# Machine-learning estimates for known or invented materials (not first-principles results)

formula; theory; remark; result
In0.5Al0.5As/AlAs0.625Sb0.375 heterojunction on a (001) ZnSe substrate; ML-HSE06 + spin-orbit coupling; this method failed a lab check; valence band offset (In0.5Al0.5As relative to AlAs0.625Sb0.375) -0.29 eV
InAs0.5Sb0.5/In0.4375Al0.5625Sb heterojunction on a (110) AlSb substrate; ML-HSE06 + spin-orbit coupling; this method failed a lab check; valence band offset (InAs0.5Sb0.5 relative to In0.4375Al0.5625Sb) -0.03 eV
MgS0.3125Se0.6875/In0.0625Al0.9375As heterojunction on a (001) InP substrate; ML-HSE06 + spin-orbit coupling; this method failed a lab check; valence band offset (MgS0.3125Se0.6875 relative to In0.0625Al0.9375As) -1.69 eV
In0.25Al0.75P/GaAs on GaP(001); ML-HSE06 + spin-orbit coupling; this method failed a lab check; valence band offset (In0.25Al0.75P relative to GaAs) -1.02 eV